Machine-learning estimates, not calculations

1. CdTe (space group F-43m), Be migration by the interstitial mechanism, zinc-blende, charge +2: ML-predicted HSE06 migration barrier 0.71 eV
2. rutile SnO2 (space group P4_2/mnm), Nb–Si defect pair (Nb_Sn–Si_Sn): ML-predicted HSE06 (remark: shallow levels aren't counted) charge-state transition level (2+/1+) referenced to the VBM 0.22 eV
3. α-quartz SiO2 (space group P3_221), Y–Zr defect pair (Y_Si–Zr_Si): estimated HSE06 complex binding energy (positive means attraction) for Fermi level in the middle of the gap -0.08 eV
4. wurtzite ZnO (space group P6_3mc), Li–Zn defect pair (Li_i–Zn_i): estimated HSE06 complex binding energy (positive means attraction) for Fermi level at the valence band maximum -0.82 eV